Machine-learning estimates, not calculations

1. 4H-SiC, single Re atom replacing Si and a single B atom replacing C on neighbouring sites: ML-estimated HSE06 (remark: shallow levels aren't counted) transition level above valence band (0/-1) 2.61 eV
2. BN, vacancy-mediated Cl_N (V_N partner) [+3], hexagonal: surrogate HSE06 rate-limiting migration barrier 5.66 eV
3. monoclinic Ga2O3, Sr_Ga-F_i pair: surrogate HSE06 binding energy (positive if they attract) (Sr_Ga(+1) + F_i(0) → Sr_Ga–F_i(+1)) 1.19 eV
4. wurtzite GaN, single N vacancy next to a single Br atom replacing N: ML-HSE06 (remark: shallow levels aren't counted) 0/-1 charge-state transition energy above the VBM 3.2 eV